Surrogate-model predictions

{"compound": "diamond cubic Si", "system": "nearest-neighbor pair of a Be atom at an interstitial site and substitutional Sn on the Si sublattice", "method": "surrogate HSE06", "remark": "shallow levels aren't counted", "E(+2/0) − E_VBM [eV]": 0.47}